# Approximate values from a learned model for possibly hypothetical materials

We ran ML-r²SCAN on SrCaFe2Nb2O10 (space group Pc) and found that its volume is 11.9 Å³/atom. When Sc7GaTcNi2Au4 (space group P-4m2) is calculated with ML-r²SCAN, the volume is 17.8 Å³/atom. We ran ML-r²SCAN on ZrCoRuIn (space group F-43m) and found that its volume is 16.1 Å³/atom. When C$_7$H$_6$BClO$_2$ (space group No. 2) is calculated with ML-r2SCAN+rVV10, the volume is 10.3 Å³/atom.